Estimated by a model fitted to DFT

crystal & method & remark & work of separation [J/m²] \\
\hline
Cu (100)/ScRh3 (110) & ML-estimated r2SCAN+rVV10 & - & 3.44 \\
I4/mmm Gd2BiO2(001) on Pm-3m HoRh(100) & ML-estimated r2SCAN+rVV10 & - & 3.15 \\
RbLaS2 (0001)/hexagonal MoS2 (0001) & ML-estimated r2SCAN+rVV10 & - & 0.25 \\
Cu (100)/Zn2V2O7 (110) & ML-estimated r2SCAN+rVV10 & this method failed a lab check: work of separation & 1.15 \\